Machine-learning estimates, not calculations

{"formula": "fluorite CaF2", "case": "Sn at a Ca site beside substitutional La on the Ca sublattice", "xc": "ML-HSE06", "remark": "shallow levels aren't counted", "thermodynamic charge transition level (-2/-3) from the valence band [eV]": 9.37}
{"formula": "α-Al2O3", "case": "In on the Al sublattice paired with the Zn_Al substitutional defect at nearest-neighbour distance", "xc": "ML-predicted HSE06", "stabilization energy of the pair in In_Al(-2) + Zn_Al(-1) → In_Al–Zn_Al(-3) [eV]": -0.62}
{"formula": "zinc-blende AlAs", "case": "aluminum vacancy beside niobium on the aluminum site", "xc": "ML-estimated HSE06", "complex binding energy, Nb_Al(+1) + v_Al(-1) → Nb_Al–v_Al(0) [eV]": 1.27}
{"formula": "anatase TiO2", "case": "diffusing Fe interstitials in the 0 charge state", "xc": "ML-estimated r2SCAN", "rate-limiting migration barrier [eV]": 0.84}
{"formula": "zinc-blende GaSb", "case": "Be_i in charge state +2", "xc": "estimated r2SCAN", "migration barrier [eV]": 0.57}
{"formula": "4H-SiC", "case": "extra, interstitial F atom beside a vacant C site", "xc": "ML-HSE06", "binding energy of the neutral pair [eV]": 4.31}
{"formula": "wurtzite BeO", "case": "diffusing Lu interstitials carrying total charge +3", "xc": "ML-predicted r2SCAN", "migration barrier [eV]": 2.58}
{"formula": "Ge-I", "case": "In substituting for Ge and interstitial N on neighbouring sites", "xc": "ML-estimated HSE06", "binding energy for E_F pinned at mid-gap [eV]": 0.64}
{"formula": "cassiterite (SnO2)", "case": "Fe at a site normally held by Sn paired with Zr occupying one Sn site at nearest-neighbour distance", "xc": "estimated HSE06", "complex binding energy, Fe_Sn(+1) + Zr_Sn(0) → Fe_Sn–Zr_Sn(+1) [eV]": 0.2}
{"formula": "wurtzite AlN", "case": "single In atom replacing Al with La substituting for Al as its nearest neighbour", "xc": "surrogate HSE06", "binding energy in the neutral charge state [eV]": -0.07}
{"formula": "zinc-blende GaAs", "case": "nearest-neighbor pair of a Ni atom at an interstitial site and O replacing an As atom", "xc": "estimated HSE06", "energy gain upon O_As(+1) + Ni_i(0) → O_As–Ni_i(+1) [eV]": 0.5}
{"formula": "zinc-blende InP", "case": "Na substituting for In directly beside an interstitial F atom", "xc": "ML-predicted HSE06", "remark": "shallow levels aren't counted", "(-1/-2) level measured from the valence band maximum [eV]": 1}
{"formula": "wurtzite ZnO", "sg": "P63mc", "case": "Li on Zn's site next to interstitial Cr", "xc": "surrogate HSE06", "binding energy (positive if they attract) (Fermi level at mid-gap) [eV]": 1.78}
{"formula": "orthorhombic Si2N2O", "case": "As on the N sublattice paired with the B-on-Si substitution at nearest-neighbour distance", "xc": "ML-HSE06", "binding energy (attraction positive) for As_N(+2) + B_Si(+1) → As_N–B_Si(+3) [eV]": 3.14}
{"formula": "Si-I", "case": "As_Si substitutional defect as a nearest neighbour of an interstitial Co atom", "xc": "ML-predicted HSE06", "remark": "shallow levels aren't counted", "charge transition level (+2/+1) below the conduction band minimum [eV]": 0.48}
{"formula": "h-BN", "sg": "P63/mmc", "case": "interstitial C next to interstitial Cr", "xc": "estimated HSE06", "remark": "shallow levels aren't counted", "distance of the +2/+1 level below the conduction band [eV]": 5.06}